Machine-learning estimates, not calculations

| crystal | method | remark | work of separation per unit area [J m-2] |
|---|---|---|---|
| Zn2PN3(100) covered by MgF2(100) | ML-r²SCAN+rVV10 | - | 0.37 |
| InAs(110) covered by Sm(0001) | ML-r²SCAN+rVV10 | this method failed a lab check: work of separation | 1.89 |
| V3B4(001) covered by NbAs(103) | ML-r²SCAN+rVV10 | - | 3.6 |
| InP(100) covered by ZrSi(010) | ML-r²SCAN+rVV10 | this method failed a lab check: work of separation | 2.17 |
| bcc W(110) covered by PdTe(0001) | ML-r²SCAN+rVV10 | - | 3.44 |
| I41/amd YSi2(103) on P63/mmc Os(10-10) | ML-r²SCAN+rVV10 | - | 3.93 |
| RbAlF4(001) covered by YZn(100) | ML-r²SCAN+rVV10 | this method failed a lab check: work of separation | 0.22 |
| Mg3NF3(100) covered by Li2Se(111) | ML-r²SCAN+rVV10 | - | 0.54 |